Predictions of a model fitted to DFT (not simulated directly)

Crystal & Symmetry & Theory & DOS effective mass m*$_{DOS}$ (holes) [m_0] \\
\hline
Ba$_2$InVO$_6$ & Fm-3m & ML-DFT (r2SCAN) & 7.6 \\
AgAc(WO$_4$)$_2$ & P-3 & ML-DFT (r2SCAN) & 16.1 \\
orthorhombic Fe1 K2 S4 W1 & #70 & ML-r2SCAN+rVV10 & 3.46 \\
Sr$_{10}$Mg$_2$Cd$_3$Te$_{15}$ & P1 & ML-r2SCAN+rVV10 & 1.27 \\